Surrogate-model predictions

With estimated r2SCAN+rVV10, we obtain for P4/mmm Ba2Nb5O9(001) on R-3m RbHoS2(0001) (remark: this method failed a lab check: work of separation) an interfacial work of separation of 0.43 J/m2.
With estimated r2SCAN+rVV10, we obtain for CoPt(101) (P4/mmm) on LiBr(100) (Fm-3m) (remark: this method failed a lab check: work of separation) an interfacial work of separation of 0.44 J/m2.
Calculations on Pd$_2$Ge(10-10) (P-62m) on LaAsTe(101) (Pnma) with estimated r2SCAN+rVV10 (remark: this method failed a lab check: work of separation) yield an interfacial work of separation of 1.32 J/m2.
With estimated r2SCAN+rVV10, we obtain for CoSi$_2$(111) (Fm-3m) on Nb$_4$O$_5$(201) (P4$_2$/nmc) an interfacial work of separation of 1.98 J/m2.